Machine-learning estimates, not calculations

Formula & Theory & Remark & Work per unit area to separate the interface into two free surfaces [J/m^2] \\
\hline
Pd3S(111)/RuO2(100) & ML-estimated r2SCAN+rVV10 & - & 1.8 \\
tetragonal ZrO2(001)/ThOSe(001) & ML-estimated r2SCAN+rVV10 & - & 0.34 \\
Ca2Ge(001)/PtS(112) & ML-estimated r2SCAN+rVV10 & - & 2.37 \\
Pm-3m MgPd(100) on P63/mmc C(0001) & ML-estimated r2SCAN+rVV10 & - & 0.73 \\
Cu3Ge(001)/Fe(111) & ML-estimated r2SCAN+rVV10 & - & 3.35 \\
Fm-3m Ni(111) on P63/mmc Hf2S(0001) & ML-estimated r2SCAN+rVV10 & - & 4.91 \\
FeSe2(001)/Zr3GeO8(101) & ML-estimated r2SCAN+rVV10 & - & 0.93 \\
Ni2In3(0001)/Cu3Al(100) & ML-estimated r2SCAN+rVV10 & - & 2.13 \\
PtAl(110)/GaPO4(10-12) & ML-estimated r2SCAN+rVV10 & this method failed a lab check: work of separation & 1.72 \\
V3B4(110)/AlB2-type YSi2(11-20) & ML-estimated r2SCAN+rVV10 & - & 2.5 \\
Ta2B(001)/Li3NbO4(100) & ML-estimated r2SCAN+rVV10 & this method failed a lab check: work of separation & 1.97 \\
I41/a SrWO4(001) on Pnnm OsP2(101) & ML-estimated r2SCAN+rVV10 & - & 0.53 \\